Pd₈BSn₂ in Immm; ML-r2SCAN meta-GGA; imaginary part of the dielectric constant due to interband transitions at 3 eV: 9.4
Ag₂Pd₈P in P-3m1; ML-r2SCAN meta-GGA; product of resistivity and electron mean free path along the least favourable axis: 19.2 ×10⁻¹⁶ Ω m²
Cr2Mn3Al in P4/mmm; ML-r2SCAN meta-GGA; cohesive energy: 3.45 eV atom⁻¹
V₅K₃O₁₄ in P31m; ML-r2SCAN meta-GGA; Debye temperature: 355 K